Estimates, from a fitted model

# ML-estimated shear modulus [GPa]; ML-estimated bulk modulus B [GPa]
MgNNi3: 66, 160
Pnma Eu0.85Sr0.15F3: 33.6, 75
CRh3Tb: 71, 190
Cu2In4Sc5: 43.0, 77
IScW: 28.3, 49
Cmcm AlVO4: 73, 110
BiP: 22.7, 44
Zr0.4Hf0.6C0.967: 181, 230
Mn5Si0.52P0.48B2: 114, 170
Dy2In2O7Sr: 69, 160
Fm-3m Co23O6: 62, 170
Cr3Sn: 68, 120
yttrium difluoride (YF2) (Fm-3m): 38.5, 90
Ca2GeO6Sn: 92, 170
Si0.7Ge0.3B0.015C1.017: 178, 210
Al2BaDy2O7: 96, 160